Estimated by a model fitted to DFT

{"formula": "monoclinic InGaZnO4", "sg": "#10", "case": "substitutional Mg impurity at the Zn site neighboring an interstitial vanadium atom, ordered arrangement of the alloy atoms", "xc": "ML-HSE", "remark": "shallow levels aren't counted", "(+/2+) thermodynamic transition level below the conduction band edge [eV]": 0.51}
{"formula": "bixbyite In2O3", "case": "substitutional Li impurity at the In site neighboring a substitutional Na impurity at the In site", "xc": "ML-estimated HSE", "remark": "shallow levels aren't counted", "(-/0) thermodynamic transition level below the conduction band edge [eV]": 1.43}
{"formula": "hafnon (HfSiO4)", "case": "substitutional Cd impurity at the Hf site neighboring a substitutional Mo impurity at the Hf site", "xc": "surrogate HSE", "remark": "shallow levels aren't counted", "(2-/-) thermodynamic transition level below the conduction band edge [eV]": 3.37}
{"formula": "α-Al2O3", "sg": "#167", "case": "vacant O site neighboring an interstitial Cu atom", "xc": "ML-predicted HSE", "remark": "shallow levels aren't counted", "(+/2+) thermodynamic transition level below the conduction band edge [eV]": 5.1}